## Th6Mg3Te2S4 (R-3m), (10-11) surface
ML-r2SCAN results
specific surface energy: 0.87 J/m²

## Ge0.67Si0.33 glass
ML-r2SCAN results
remark: a learned potential made the glass
E_form: 0.22 eV atom⁻¹

## amorphous SiO2/HfO2 with an oxide layer of 50% V and 50% Y
ML-r2SCAN results
remark: a learned potential made the glass; this method failed a lab check; the HfO2 is largely crystalline
Vth shift: -0.237 V

## Be0.9Sc0.1O1.05 on top of 4H-SiC
ML-r2SCAN with hybrid band edges results
remark: a learned potential made the glass; this method failed a lab check
conduction-band offset ΔEc (Be0.9Sc0.1O1.05 relative to 4H-SiC): 1.92 eV

## YHf8Ge4Pt8 (R3m)
ML-r2SCAN results
elastic shear modulus: 61 GPa

## Ca4HfPd5 (P4)
ML-r2SCAN results
bulk modulus B0: 67 GPa

## InSiAs (Imm2)
ML-r2SCAN results
static dielectric constant ε0: 14.3

## GeTe2O8 (P2/c), (010)-oriented surface
ML-r2SCAN results
ionisation energy: 8.67 eV

## Ta2Se/single-layer MoSe2
ML-r2SCAN+rVV10 results
work of separation without relaxation: 0.35 J/m²

## La2Mg2Si3GePd6Ru (P3)
ML-r2SCAN results
Drude plasma frequency: 3.41 eV

## ScSi(010) (Cmcm) contact to SrSnO3(001) (Pnma)
ML-r2SCAN+rVV10 with HSE06 band edges results
remark: this method failed a lab check
Ec − EF at the interface: -0.13 eV

## a-SiO2/a-HfO2 interface with Gd–Pr oxide interlayer (cation ratio 50:50)
ML-r2SCAN results
remark: a learned potential made the glass; this method failed a lab check; the HfO2 is largely crystalline
Vth shift: -0.544 V

## BaAu(SeO3)2 (P21), (100)-oriented surface
ML-r2SCAN results
ionisation energy: 5.90 eV

## non-crystalline Co0.8Hf0.07P0.13
ML-r2SCAN results
remark: a learned potential made the glass
E_form: -0.11 eV atom⁻¹

## W0.63Zr0.23Al0.14O2.56 glass
ML-r2SCAN+rVV10 results
remark: a learned potential made the glass
E_form: -2.61 eV atom⁻¹

## Al12Sb4As2Se9 (P1), temperature: 300
ML-r2SCAN+rVV10 results
isotopically pure average lattice thermal conductivity at 300 K (r2SCAN, BTE): 10.3 W/m·K

## VSi2/InAs(001) metal-semiconductor junction
ML-r2SCAN results
interfacial energy: 1.64 J/m²

## In4Bi3Se (I-42m)
ML-r2SCAN results
electron-phonon resistivity at 300 K: 92 μΩ cm

## amorphous Te52Bi24Ta17Al7 oxide
ML-r2SCAN+rVV10 results
remark: a learned potential made the glass
E_form: -1.69 eV atom⁻¹

## YNbZnNi (P-6m2)
ML-r2SCAN results
Drude plasma frequency: 2.82 eV

## Ca3La5Zn4Cu5Ni6 (Imm2)
ML-r2SCAN results
bulk modulus B0: 65 GPa

## S in Pt at 550 K
ML-r2SCAN results
grain boundary segregation free energy: -1.23 eV

## non-crystalline (Al2O3)0.333(MgO)0.573(SiO2)0.093
ML-HSE06 results
remark: a learned potential made the glass
estimated band gap Eg including band-tail states: 4.87 eV

## Cd0.625Zn0.375Se/Ga0.4375Al0.5625As heterojunction (substrate: InAs(001))
ML-HSE06 + SOC results
remark: this method failed a lab check
conduction band offset Ec(Al0.5625Ga0.4375As) − Ec(Zn0.375Cd0.625Se): 0.46 eV

## Ni3Sb on amorphous HfO2
ML-r2SCAN results
remark: a learned potential made the glass
ideal work of separation with unrelaxed surfaces: 0.59 J/m²

## SrPb2Hf2S7 (Cmc21)
ML-r2SCAN results
electron band mass: 0.73 m_e

## amorphous Mg63Si27Ta10 oxynitride with 21% N
ML-r2SCAN results
remark: a learned potential made the glass
estimated band gap Eg including band-tail states: 3.26 eV

## nickel(II) formate dihydrate (P21/c)
ML-r2SCAN+U+rVV10 results
remark: without LO-TO splitting
ω_max(Γ): 3530 cm^-1

## Mo3Si/O-terminated diamond(001) metal-semiconductor junction
ML-r2SCAN with HSE06 band edges results
remark: this method failed a lab check
Ec − EF at the interface: 3.16 eV

## Sc2PaIn3Te3O3 (P-3m1)
ML-r2SCAN+rVV10 results
elastic shear modulus: 25.0 GPa

## InGaO3 (P63/mmc), Sn substituting for In
ML-HSE06 results
remark: further charges may be stable
(+/0) defect level above the top of the valence band: 3.29 eV

## Na2CaSc4ZnGeTe10 (P1)
ML-r2SCANh results
static dielectric constant ε0: 27.6